Machine-learning estimates, not calculations

ML-predicted HSE06 predicts that the S_O–As_O complex in alpha-quartz SiO2 in P3221 (remark: shallow levels aren't counted) has a (3+/2+) level relative to the valence band maximum of 0.49 eV.
ML-estimated HSE06 predicts that the N_i–Ti_Ga complex in β-Ga2O3 in C2/m (remark: shallow levels aren't counted) has a (3+/2+) level relative to the valence band maximum of 0.72 eV.
ML-estimated HSE06 gives interstitial Na next to interstitial O in HfO2 in Pca21 an E_bind for Fermi energy at mid-gap (positive if bound) of 0.75 eV.
ML-estimated r2SCAN predicts that Te migration by the vacancy mechanism in Y2O3 in Ia-3 (bixbyite, on O's site, paired with a vacancy of O, charge 0) has a migration barrier of 2.91 eV.
surrogate r2SCAN gives interstitial Te (Te_i) diffusion in Al2O3 in R-3c (corundum, q = -2) a migration barrier of 1.66 eV.
ML-HSE06 predicts that Mg on Ga's site next to Sn on Ga's site in zinc-blende GaP in F-43m has an E_bind for neutral pair from neutral constituents (positive if bound) of 2.58 eV.
surrogate HSE06 gives the In_Zr–Ga_Zr complex in monoclinic ZrO2 an E_bind for Ga_Zr⁰ + In_Zr⁰ -> (Ga_Zr-In_Zr)⁰ (positive if bound) of 1.36 eV.
ML-estimated HSE06 gives the Na_i–Mg_Sn complex in tetragonal rutile SnO2 an E_bind for Mg_Sn²⁻ + Na_i⁺ -> (Mg_Sn-Na_i)⁻ (positive if bound) of 1.34 eV.